Estimates for ideal, clean interfaces

1. NiSi (011)/Au (110) stack: ML-estimated r²SCAN+rVV10 work per unit area to separate the interface into two free surfaces 2.58 J/m2
2. Li (110)/Sr$_{3}$SiO (010) stack: ML-estimated r²SCAN+rVV10 (remark: this method failed a lab check: work of separation) work per unit area to separate the interface into two free surfaces 1.02 J/m2
3. TiAl (001)/AlSb (100) stack: ML-estimated r²SCAN+rVV10 (remark: this method failed a lab check: work of separation) work per unit area to separate the interface into two free surfaces 3.27 J/m2
4. P-3m1 Ag2F(01-11) on P-3m1 MgCl2(0001): ML-estimated r²SCAN+rVV10 (remark: this method failed a lab check: work of separation) work per unit area to separate the interface into two free surfaces 0.36 J/m2
5. Mo$_{2}$C (111)/Ni (100) stack: ML-estimated r²SCAN+rVV10 work per unit area to separate the interface into two free surfaces 4.31 J/m2
6. Ca-terminated CaSnO$_{3}$ (010)/K (110) interface: ML-estimated r²SCAN+rVV10 (remark: this method failed a lab check: a work of adhesion's change between two substrates) reversible work per unit area to separate the interface into two free surfaces 0.5 J/m2
7. ScGe$_{2}$ (021)/FeCo (110) stack: ML-estimated r²SCAN+rVV10 work per unit area to separate the interface into two free surfaces 3.11 J/m2
8. FeAs$_{2}$ (101)/CsCl (100) stack: ML-estimated r²SCAN+rVV10 work per unit area to separate the interface into two free surfaces 0.49 J/m2
9. HfN (100)/Hf$_{2}$N$_{2}$S (0001) stack: ML-estimated r²SCAN+rVV10 (remark: this method failed a lab check: work of separation) work per unit area to separate the interface into two free surfaces 2.32 J/m2
10. Mo (100)/Dy$_{2}$O$_{2}$Te (101) stack: ML-estimated r²SCAN+rVV10 (remark: this method failed a lab check: work of separation) work per unit area to separate the interface into two free surfaces 1.9 J/m2
11. P63/mcm Ti5Si3(0001) on Pm-3m MgPd(111): ML-estimated r²SCAN+rVV10 work per unit area to separate the interface into two free surfaces 3.79 J/m2
12. ZrB$_{2}$ (10$\bar{1}$1)/Ga$_{2}$AsP (100) [zincblende (110)] stack: ML-estimated r²SCAN+rVV10 (remark: this method failed a lab check: work of separation) work per unit area to separate the interface into two free surfaces 1.88 J/m2
13. FePt (100)/Nb (110) stack: ML-estimated r²SCAN+rVV10 work per unit area to separate the interface into two free surfaces 5.22 J/m2
14. Pd$_{3}$S (001)/CoAl (110) stack: ML-estimated r²SCAN+rVV10 work per unit area to separate the interface into two free surfaces 2.74 J/m2
15. HfS$_{2}$ (0001)/CsS (011) stack: ML-estimated r²SCAN+rVV10 work per unit area to separate the interface into two free surfaces 0.31 J/m2
16. tetragonal YSi$_{2}$ (001)/ErSb (100) stack: ML-estimated r²SCAN+rVV10 work per unit area to separate the interface into two free surfaces 1.11 J/m2